Approximate values from a learned model for materials that may not exist (not calculations).

Tl2Si3O9 (space group P6_3/m, no. 176) / ML-r²SCAN / optical dielectric constant calculated with r2SCAN 3.30
KClO2 (space group Cmcm) / ML-HSE06 / optical dielectric constant 2.35